Estimates for ideal, clean interfaces

cubic Fe4N(111) on an orthorhombic SiS2(100) substrate was studied in ML-r2SCAN+rVV10 (remark: this method failed a lab check: work of separation), where its ideal work of separation equals 0.8 J m⁻².